ML-DFT-r2SCAN predicts that Hf₇Ti₂Zn₂B₁₂C₂ (space group R-3) has a resistivity at 300 K of 22.1 μΩ cm.

ML-r2SCAN with HSE06 band edges predicts that a Vac_Cu center in Cu₂GeGaO₄ (space group P-3m1) (remark: further charges may be stable) has a transition level above valence band (0/-1) of 0.10 eV.

ML-r2SCAN+rVV10 with HSE06 band edges predicts that a P2₁2₁2₁ Rb₂S₅(001)/F-43m InP(111)B heterostructure has a valence offset (film less substrate) of -0.78 eV.

ML-r2SCAN+rVV10 with HSE06 band edges predicts that an I4/mmm NbGa₃(101)/Fd-3m ZnAl₂O₄(110) stack (remark: this method failed a lab check) has an electron barrier of 2.37 eV.

ML-DFT-HSE06 gives strontium monoselenide (SrSe) (space group Pm-3m) an electronic permittivity of 5.83.

ML-r2SCAN with HSE06 band edges gives LaPd₅/GaN(10-10) (remark: this method failed a lab check) an electron barrier of 1.31 eV.

ML-DFT-HSE06 gives the thallium plutonium sulfide Tl₂PuS₃ (space group P2₁/m) an estimated band gap of 0.85 eV.

ML-r2SCAN+rVV10 with HSE06 band edges gives R-3m PtCoO2(01-12) on Pnma GdGaO3(001) (remark: this method failed a lab check; 4f levels left out) an electron barrier of 3.00 eV.

ML-r2SCAN+rVV10 with HSE06 band edges gives Si₂N₂O(010) with a Pb(001) overlayer an electron barrier of 4.23 eV.

ML-r2SCAN+rVV10 with HSE06 band edges predicts that Mg-terminated KMgF₃(001) with a NiAl(110) overlayer has an electron barrier of 4.27 eV.

ML-DFT-r2SCAN predicts that a neutral Vac_Y center in Y₃SiS₂ (space group P-3m1) (in the yttrium-rich limit) has a defect formation energy of 2.84 eV.

ML-DFT-r2SCAN predicts that caesium perrhenate (CsReO₄) (space group I4₁/amd) has a shear modulus of 6.5 GPa.

ML-r2SCAN with hybrid band edges predicts that amorphous Si0.8Ti0.2O2 on SiGe (remark: a learned potential made the glass; this method failed a lab check) has an electron barrier of 2.11 eV.

ML-HSE06 + SOC gives InAs/In0.5Al0.5As0.25P0.75 on AlAs0.875Sb0.125(001) (remark: this method failed a lab check) an electron barrier from the first layer into the second of 0.89 eV.

ML-DFT-r2SCAN predicts that Fe₁₄NiRh intermetallic (space group Cmmm) has a bulk modulus of 183 GPa.

ML-DFT-HSE06 predicts that the (10-1) surface of SbPSe2S2 (space group C2) (from the bulk band edges) has an ionization potential of 6.10 eV.